Estimated by a model fitted to DFT

* P63/mmc V2AlC(0001) on Pm-3n Mo3Si(110): ML-estimated r2SCAN+rVV10 separation work 5.01 J/m^2
* P-6m2 GaSe(0001) on R-3m YOF(01-12): ML-estimated r2SCAN+rVV10 separation work 0.43 J/m^2
* TaSi2(10-11) [P6422] deposited on Na(110) [Im-3m]: ML-estimated r2SCAN+rVV10 separation work 1.32 J/m^2
* Fm-3m RbCl(100) on Fm-3m Li3Sb(100): ML-estimated r2SCAN+rVV10 separation work 0.65 J/m^2
* R-3m NaTmS2(10-14) on Im-3 IrP3(100): ML-estimated r2SCAN+rVV10 separation work 0.92 J/m^2
* HfB12(100) [Fm-3m] deposited on YMg(110) [Pm-3m]: ML-estimated r2SCAN+rVV10 separation work 3.46 J/m^2
* Ba2Nb5O9(001) [P4/mmm] deposited on K2UO4(001) [I4/mmm]: ML-estimated r2SCAN+rVV10 (remark: this method failed a lab check: work of separation) separation work 1.99 J/m^2
* BaGeF6(01-12) [R-3m] deposited on KDyS2(10-14) [R-3m]: ML-estimated r2SCAN+rVV10 separation work 0.57 J/m^2
* W(110) [Im-3m] deposited on TiSi(210) [Pnma]: ML-estimated r2SCAN+rVV10 separation work 4.2 J/m^2
* TaN(10-10) [P-6m2] deposited on CsPbBr3(010) [Pnma]: ML-estimated r2SCAN+rVV10 (remark: this method failed a lab check: work of separation) separation work 0.4 J/m^2
* LuPd(111) [Pm-3m] deposited on Xe(111) [Fm-3m]: ML-estimated r2SCAN+rVV10 (remark: this method failed a lab check: work of separation) separation work 0.24 J/m^2
* YCo5(11-21) [P6/mmm] deposited on Zr(10-11) [P63/mmc]: ML-estimated r2SCAN+rVV10 separation work 4.22 J/m^2
* Fm-3m Rh(100) on P63/mmc NiAs(10-10): ML-estimated r2SCAN+rVV10 separation work 3.5 J/m^2
* P63/mmc La(0001) on I41md TaP(001): ML-estimated r2SCAN+rVV10 separation work 3.44 J/m^2
* Nb(110) [Im-3m] deposited on SiO2(100) [P41212]: ML-estimated r2SCAN+rVV10 (remark: this method failed a lab check: work of separation) separation work 2.76 J/m^2
* Sn(101) [I41/amd] deposited on Nb3Au(110) [Pm-3n]: ML-estimated r2SCAN+rVV10 separation work 3.35 J/m^2
* RbCaF3(110) [Pm-3m] deposited on Cs2P3(111) [Fmmm]: ML-estimated r2SCAN+rVV10 separation work 0.43 J/m^2
* WSi2(001) [I4/mmm] deposited on CuS(0001) [P63/mmc]: ML-estimated r2SCAN+rVV10 separation work 2.19 J/m^2
* NbN(100) [Fm-3m] deposited on MgF2(100) [P42/mnm]: ML-estimated r2SCAN+rVV10 (remark: this method failed a lab check: work of separation) separation work 1 J/m^2
* Pt(110) [Fm-3m] deposited on ZrN(100) [Fm-3m]: ML-estimated r2SCAN+rVV10 separation work 3.72 J/m^2
* P63/mmc Sr(10-11) on P-3m1 CaZn2As2(10-11): ML-estimated r2SCAN+rVV10 (remark: this method failed a lab check: work of separation) separation work 1.33 J/m^2
* YSi(001) [Cmcm] deposited on TiAl(110) [P4/mmm]: ML-estimated r2SCAN+rVV10 separation work 2.21 J/m^2
* CuAu3(111) [Pm-3m] deposited on LaRh2(111) [Fd-3m]: ML-estimated r2SCAN+rVV10 separation work 3.12 J/m^2
* C2/c Al2Ge2O7(110) on P-3m1 MgBe2N2(0001): ML-estimated r2SCAN+rVV10 separation work 1.23 J/m^2